Surrogate-model predictions

orthorhombic LaAsTe(001) with a rhombohedral KTbS2(10-14) overlayer was studied in ML-r2SCAN+rVV10, where its work of separation W_sep equals 0.86 J/m2.
cubic YN(100) with a hexagonal Dy(10-10) overlayer was studied in ML-r2SCAN+rVV10 (remark: this method failed a lab check: work of separation), where its work of separation W_sep equals 1.72 J/m2.
Within ML-r2SCAN+rVV10, cubic TiC(100) with a tetragonal YSi2(103) overlayer is found to have a work of separation W_sep of 1.95 J/m2.
Within ML-r2SCAN+rVV10, ilmenite-type CaSnO3(01-12) with a hexagonal SrAg5(10-10) overlayer (remark: this method failed a lab check: work of separation) is found to have a work of separation W_sep of 1.58 J/m2.
Pm-3m PrCd(100) on Pa-3 PdAs2(100) was studied in ML-r2SCAN+rVV10, where its work of separation W_sep equals 2.83 J/m2.
Within ML-r2SCAN+rVV10, cubic YIr2(110) with a monoclinic Pd5B2(100) overlayer is found to have a work of separation W_sep of 3.77 J/m2.
orthorhombic YAlO3(100) with a monoclinic TaON(100) overlayer was studied in ML-r2SCAN+rVV10, where its work of separation W_sep equals 1.46 J/m2.
Within ML-r2SCAN+rVV10, tetragonal Pd4S(110) with a tetragonal CoPt(100) overlayer is found to have a work of separation W_sep of 4.02 J/m2.
Fm-3m YP(100) on Pm-3m KNiF3(100) was studied in ML-r2SCAN+rVV10 (remark: this method failed a lab check: work of separation), where its work of separation W_sep equals 1.04 J/m2.
P213 RuGe(100) on Fm-3m BaTe(100) was studied in ML-r2SCAN+rVV10, where its work of separation W_sep equals 1.41 J/m2.
MAX-phase Ti2GaN(0001) with a cubic HfW2(111) overlayer was studied in ML-r2SCAN+rVV10, where its work of separation W_sep equals 6.15 J/m2.
cubic HfC(100) with a bcc Na(100) overlayer was studied in ML-r2SCAN+rVV10, where its work of separation W_sep equals 0.85 J/m2.
Zn(0001) deposited on ReB2(11−20) (rhenium diboride structure) was studied in ML-r2SCAN+rVV10 (remark: this method has passed no lab check, and failed one on pairs that react), where its work of separation W_sep equals 2.83 J/m2.
Within ML-r2SCAN+rVV10, orthorhombic Si2N2O(110) with a hexagonal V2AlC(0001) overlayer (remark: this method failed a lab check: work of separation) is found to have a work of separation W_sep of 2.93 J/m2.
hexagonal Ru(0001) with a bcc Nb(110) overlayer was studied in ML-r2SCAN+rVV10, where its work of separation W_sep equals 5.36 J/m2.
Within ML-r2SCAN+rVV10, orthorhombic GeS(100) with a cubic LaTe(100) overlayer (remark: this method failed a lab check: work of separation) is found to have a work of separation W_sep of 0.9 J/m2.